Estimates, from a fitted model

For each compound: ML-estimated melting point [kelvins]; ML-estimated Young's modulus [gigapascals]; ML-estimated shear modulus [GPa]
PrSn, 1800, 88, 35
Tb2S3F8, 750, 37.6, 15
Li2BeI4, 660, 18.4, 7.4
Ca4OBr6, 1000, 35.9, 14
RbSbAs2, 760, 23.3, 9
Zr4Fe7Ge6, 1800, 217, 80
Na2LiZn9Sb7, 870, 35.8, 14
ScFe, 1500, 113, 43
AgAs2InSe6, 790, 37.2, 15
P212121 SeF4, 250, 18.2, 7.1
H3Si, 150, 11.2, 4.6
CaTb2O4, 2300, 158, 64
SrAl2GeS6, 1300, 57, 22
Cs2MgF4, 980, 41.4, 16
GdV2Co10, 1500, 199, 76
Rb3TbCl6, 1100, 19.8, 7.7